None of the values below was calculated or measured; each is a machine-learned estimate of what the named method would yield. Some random noise has been added.

When Cr(110) deposited over H impurities at 2.4e14 cm⁻² on rock salt-type TaN(110) (remark: not checked against measurements) is treated with ML-estimated r2SCAN, the relaxed work of separation is 4.0 J/m2.
With the ML-estimated r²SCAN+rVV10 functional, the film-substrate work of separation (including relaxation, with the impurity remaining on the surface where it is more stable) for the Rh(111)/TiSi(110) interface with Cr at 13.5 atoms per nm² (remark: this method has passed no lab check, and failed one on pairs that react) works out to 5.04 J/m2.
ML-estimated HSE06 incremental interstitial binding energy for the Mn_i defect added to a vacancy decorated with two N on adjacent substitutional sites in Si-I (remark: all defects neutral): 1.7 eV.
According to ML-estimated HSE06, the binding energy (positive if they attract) (between neutral defects) for a Mn_i-Ru_i pair in zinc-blende Si0.5Ge0.5 (compositionally ordered alloy) equals 1.5 eV.
For the binding energy of the complex (neutral pair from neutral constituents, > 0 is attractive) of a pair made of a substitutional C impurity and interstitial Zn in α-germanium, ML-estimated HSE06 yields 0.2 eV.
The interfacial segregation energy (energy at the preferred interface site, taking the semiconductor interior as zero) obtained with ML-estimated r2SCAN for one Cu atom in an interstitial position at the buried interface of FeB$_4$ (relaxed from COD 1512396)-covered Si(110) (remark: an idealized interface) is -1.4 eV.
The table lists the ML-estimated HSE06 E$_{b}$ (neutral defects, positive = bound) for the (Vac$_{Se}$ + Ba$_{Zn}$) complex in zinc(II) selenide as 1.8 eV.
For tetragonal zirconia-type ZrO$_2$(101) coated with Ag(001), with B at a dose of 4.4e14 cm^-2 at the boundary (remark: not checked against measurements), the ML-estimated r2SCAN relaxed film-substrate work of separation is 0.6 J/m2.
